Machine-learning estimates, not calculations

At the ML-predicted r2SCAN+rVV10 level, Cmcm LaRh(010) on Fm-3m Cs2PbCl6(110) (remark: this method failed a lab check: work of separation) shows an interface separation energy of 2.15 J/m2.

According to ML-predicted r2SCAN+rVV10, I4/mcm Ta5Ge3(110) on I4/mcm Mo5Ge3(110) has an interface separation energy of 4.72 J/m2.

According to ML-predicted r2SCAN+rVV10, R-3m HgIn(01-12) on Fm-3m Al(111) has an interface separation energy of 1.3 J/m2.

According to ML-predicted r2SCAN+rVV10, P4/nmm ZrSiS(001) on Cmc21 Bi2SiO5(100) (remark: this method failed a lab check: work of separation) has an interface separation energy of 0.64 J/m2.

At the ML-predicted r2SCAN+rVV10 level, a SmSI (0001)/PbSe (111) junction shows an interface separation energy of 0.26 J/m2.

According to ML-predicted r2SCAN+rVV10, a Ru (10-11)/ZrRh3 (100) junction has an interface separation energy of 5.11 J/m2.

At the ML-predicted r2SCAN+rVV10 level, a NiSi2 (110)/VNi3 (101) junction shows an interface separation energy of 4.24 J/m2.

According to ML-predicted r2SCAN+rVV10, a Nb5N6 (10-10)/Nb3Au (100) junction has an interface separation energy of 4.75 J/m2.

According to ML-predicted r2SCAN+rVV10, P4/mcc NbTe4(100) on Imma BaAg2(011) has an interface separation energy of 1.15 J/m2.

At the ML-predicted r2SCAN+rVV10 level, I4/m Ti4O5(101) on Pnma YF3(101) (remark: this method failed a lab check: work of separation) shows an interface separation energy of 1.43 J/m2.

According to ML-predicted r2SCAN+rVV10, a Ta5B6 (010)/Mo3Te4 (10-11) junction has an interface separation energy of 1.47 J/m2.

According to ML-predicted r2SCAN+rVV10, P-3m1 Sb2Te(0001) on Pm-3m TiIr3(111) has an interface separation energy of 2.07 J/m2.